ML estimates for known or invented materials.

[ML-HSE06+SOC] InGaAs (68.75% In)/InAlAs (25% In) heterojunction on GaAs(001) (remark: this method failed a lab check): valence-band offset (In0.6875Ga0.3125As minus In0.25Al0.75As) = 0.54 eV
[ML-DFT-r2SCAN] glassy Al21.7Si11.6Mg5.4O61.2 (remark: a learned potential made the glass): formation energy E_f = -3.03 eV atom⁻¹
[ML-DFT-r2SCAN] Co2Si/O-terminated diamond(100) Schottky junction: interfacial energy γ = -0.94 J m⁻²
[ML-evGW0] chromium diphosphide in #14: predicted band gap Eg = 0.42 eV
[ML-r2SCAN+rVV10] CdSiTe3 in #20, (150)-oriented surface: specific surface energy = 0.41 J m⁻²
[ML-DFT-r2SCAN] Ca2MgAg4Al3 in #115: predicted band gap Eg = 0.00 eV
[ML-DFT-r2SCAN] amorphous SiO2/HfO2 stack with an oxide layer whose cations are 75% titanium and 25% cesium (remark: a learned potential made the glass; this method failed a lab check; the HfO2 is largely crystalline): ΔVT = -0.651 V
[ML-r2SCANh] Cu2ZnSiTeSe3 in Cm: formation energy per atom = -0.46 eV atom⁻¹